Output of a DFT surrogate for possibly hypothetical materials (not first-principles results):

YKCs2Br6 (P2_1/c)
functional: ML-r2SCAN+rVV10
electron effective mass: 4.5 m₀

junction between β-Al0.25In0.25Ga1.5O3 and β-Ga1.25Al0.75O3 on a (010) β-Al1.25Ga0.75O3 substrate
functional: an ML model of a dielectric-dependent hybrid + spin-orbit coupling
remark: this method failed a lab check
E_v(β-Al0.25In0.25Ga1.5O3) - E_v(β-Al0.75Ga1.25O3): 0.06 eV

FeCo3O8 (001) surface (Immm)
functional: ML-RPBE
chlorine adsorption energy calculated with the RPBE functional: 0.73 eV

NiAl(110)/TiS2(0001) Schottky contact
functional: ML-r2SCAN+rVV10 with HSE06 band edges
remark: this method failed a lab check
electron barrier height: 0.22 eV

Ir(001) on Si-ended RuSi(111) (caesium chloride structure)
functional: ML-r2SCAN+rVV10
remark: this method failed a lab check
interface separation energy: 4.55 J/m2

W2NaAcO8 (110) surface (C2/m)
functional: ML-DFT-r2SCAN
E_surf: 0.55 J/m2

Ga4SbAs3 (P-43m)
functional: ML-r2SCAN+rVV10 and HSE06
ion-clamped dielectric constant: 11.8

CuCr2Nb3 (P4/mmm)
functional: ML-DFT-r2SCAN
G-modulus: 51 GPa